Values estimated by a neural network for real and hypothetical materials (not simulated directly).

1. Hf impurity in Ni at T = 700 K: ML-r2SCAN meta-GGA ΔG_seg (bulk → GB) -0.9 eV
2. tetragonal SrCaSbF in P4/nmm, no. 129, neutral F vacancy (VF), F-rich conditions: ML-r2SCAN meta-GGA defect formation enthalpy ΔHf 6.6 eV